Ti₈Pa₇Sc₆O₂ [Pmc2₁, No. 26], V_Pa⁰ center, Pa-rich regime by ML-DFT (r2SCAN) -> formation energy 2.06 eV